Estimated by a model fitted to DFT

α-quartz silica [P3_221], arsenic-tin pair (AsO–SnSi); estimated HSE (remark: shallow levels aren't counted); E(+2/+3) - E_VBM 0.96 eV
TiO2 (titanium dioxide) [P4_2/mnm], scandium hopping between interstitial positions, rutile, q = +3; ML-predicted r²SCAN; migration barrier 0.88 eV
2H-WSe2 [P63/mmc], La on W's site next to Ti on W's site; estimated HSE; complex binding energy for (La_W-Ti_W) (q = -3) formed from La_W (q = -1) + Ti_W (q = -2) (positive = bound) -0.65 eV
monoclinic ZrO2 [P21/c], interstitial H next to interstitial Ni; ML-HSE; complex binding energy for (H_i-Ni_i) (q = +1) formed from H_i (q = +1) + Ni_i (q = 0) (positive = bound) 0.33 eV
bixbyite indium oxide, magnesium-copper pair (Mg_In–Cu_i); ML-estimated HSE; complex binding energy for Fermi level at the conduction band minimum (positive = bound) 0.83 eV
GaAs (gallium arsenide), gallium-tungsten pair (GaAs–WGa); ML-HSE; complex binding energy for Fermi level at the conduction band minimum (positive = bound) 1.18 eV
Al (aluminum), aluminum-vacancy-assisted migration of aluminum-site cadmium; surrogate r²SCAN; migration barrier 0.76 eV
monoclinic hafnium oxide [P2_1/c], arsenic-carbon pair (AsO–CHf); surrogate HSE (remark: shallow levels aren't counted); E(−5/−3) - E_VBM 5.45 eV